Machine-learning estimates for possibly hypothetical materials (not calculations)

ML-r2SCAN+rVV10 run on C11H15ClN4O2 (P-1, no. 2) finished: mean electron mass = 7 m_e
ML-HSE06 + spin-orbit coupling run on Al0.0625Ga0.9375Sb/Al0.125Ga0.875As0.0625Sb0.9375 on InP(001) (remark: this method failed a lab check) finished: electron barrier from the first layer into the second = 0.0 eV